# Learned estimates of DFT results for materials that may not exist (not first-principles results)

[ML-DFT-r2SCAN] orthorhombic Nb₃V₂Mo [Cmmm]: lowest free-carrier plasma energy = 2.79 eV
[ML-r²SCAN+rVV10] hexagonal La₆PtTe₂ [P6̄2m]: lowest free-carrier plasma energy = 1.62 eV
[ML-DFT-r2SCAN] orthorhombic Sr₂Ca₂LaAg [Immm]: lowest free-carrier plasma energy = 1.73 eV
[ML-DFT-r2SCAN] Hf3MnRu2 [P4/mmm]: lowest free-carrier plasma energy = 2.48 eV
[ML-DFT-r2SCAN] tetragonal Ba₄Au₅In [P4/mmm]: lowest free-carrier plasma energy = 2.72 eV
[ML-DFT-r2SCAN] SrAl11Pd3Rh [I-4m2]: lowest free-carrier plasma energy = 3.30 eV
[ML-DFT-r2SCAN] rhombohedral V₄Cu₃ [R3̄m]: lowest free-carrier plasma energy = 2.72 eV
[ML-DFT-r2SCAN] SrCu9In4 [I4/mcm]: lowest free-carrier plasma energy = 3.94 eV